Crystal	Space group	Method	Remark	Result
monoclinic Hf2Pb2SrS7	P2_1/c	ML-HSE06	-	predicted VBM–CBM gap 2.00 eV
La3MgAu6Sn4	Imm2	ML-r2SCAN	-	plasma frequency 2.83 eV
Ce3BiAs2S3	P4/nmm	ML-r2SCAN	-	plasma frequency 3.19 eV
monoclinic Ga3PN4	Cm	ML-r2SCANh	without LO-TO splitting	maximum zone-center phonon frequency (no LO-TO splitting) 896 cm-1